Estimates from a network trained on simulations for real and hypothetical materials (not first-principles results).

crystal  method  remark  change in threshold voltage [V]
amorphous SiO2/HfO2 with a mixed-oxide dipole layer (75% Sn, 25% Ta)  ML-r²SCAN  a learned potential made the glass; this method failed a lab check; the HfO2 is largely crystalline  -0.09